Crystal & Symmetry & Functional & Degree of spin polarization of the current [%] \\
\hline
Ir$_{12}$CoMn$_{3}$ & P4/mmm & ML-r2SCAN & 11 \\
Au$_{2}$Pt$_{16}$Cu$_{9}$Fe$_{5}$ & C2/c & ML-r2SCAN & 57 \\
MnFePdAs & F-43m & ML-r2SCAN & 56 \\
GaFe$_{5}$Hf$_{2}$B$_{2}$ & P4/mbm & ML-r2SCAN & 29 \\
Pt$_{8}$PdV$_{2}$ & C2/m & ML-r2SCAN & 0 \\
BaN$_{3}$Mn$_{2}$ & C2/m & ML-r2SCAN & 15 \\
AuPt$_{6}$Cr$_{2}$Ta$_{3}$ & P1 & ML-r2SCAN & -3 \\
Hf$_{5}$Mn$_{6}$ & C2/m & ML-r2SCAN & 14 \\
Rh$_{12}$PdFe$_{3}$ & P4/mmm & ML-r2SCAN & 3 \\
VFe2In9 & P4/mmm & ML-r2SCAN & 23 \\
Mn$_{2}$La$_{5}$Ge$_{3}$N$_{2}$ & P4/mmm & ML-r2SCAN & 3 \\
Pd$_{12}$Mn$_{3}$Nb & P4/mmm & ML-r2SCAN & 10 \\